Estimates for ideal, clean interfaces

[estimated r2SCAN+rVV10] rhombohedral B13C2(01-15) on a tetragonal Pt3Ge(211) substrate: work of separation = 3.53 J/m²
[estimated r2SCAN+rVV10] hexagonal Ti2AlC(0001) on a tetragonal Sn(100) substrate: work of separation = 3.28 J/m²
[estimated r2SCAN+rVV10] P21/m Ir4Si5(100) on Im-3m Na(110): work of separation = 1.57 J/m²
[estimated r2SCAN+rVV10] cubic HfW2(111) on an orthorhombic BaPdS2(110) substrate (remark: this method failed a lab check: work of separation): work of separation = 3.3 J/m²
[estimated r2SCAN+rVV10] Pm-3m NdCd(100) on P63/mmc Ti2AlC(0001): work of separation = 2.96 J/m²
[estimated r2SCAN+rVV10] tetragonal VNi3(101) on a cubic ZnSe(111)A substrate (remark: this method failed a lab check: work of separation): work of separation = 2.38 J/m²
[estimated r2SCAN+rVV10] tetragonal Nb4N5(001) on an orthorhombic Sr3SiO(100) substrate (remark: this method failed a lab check: work of separation): work of separation = 1.57 J/m²
[estimated r2SCAN+rVV10] cubic ScSe(100) on a tetragonal Ir3Si(001) substrate: work of separation = 3.4 J/m²
[estimated r2SCAN+rVV10] cubic Sr3BiN(110) on a triclinic HfZrO4(001) [baddeleyite (001)] substrate: work of separation = 0.9 J/m²
[estimated r2SCAN+rVV10] orthorhombic CrB4(001) on a tetragonal MgF2(101) substrate (remark: this method failed a lab check: work of separation): work of separation = 1.02 J/m²
[estimated r2SCAN+rVV10] P213 CoSi(110) on P63/mmc Nd(0001): work of separation = 3.15 J/m²
[estimated r2SCAN+rVV10] Fm-3m Al(100) on P63/mmc Tb(10-10): work of separation = 2.72 J/m²